Estimated by a model fitted to DFT

[estimated HSE06] 4H-SiC, N_Si-Ti_Si pair: E_B (neutral) = 0.45 eV
[estimated HSE06] monoclinic ZrO2, Ti at a site normally held by Zr directly beside Ni at an interstitial site: binding energy for all-neutral constituents = 0.53 eV